Calculated results with some random noise added

| compound | symmetry | system | method | binding energy of the complex ((F_O-Sc_Hf)⁰ formed from F_O⁺¹ + Sc_Hf⁻¹, positive = bound) [eV] |
|---|---|---|---|---|
| ordered Hf₀.₅Zr₀.₅O₂ | No. 7 | Sc substituting for Hf next to F substituting for O (Sc_Hf–F_O), long-range-ordered alloy | approximate HSE06 | 0.1 |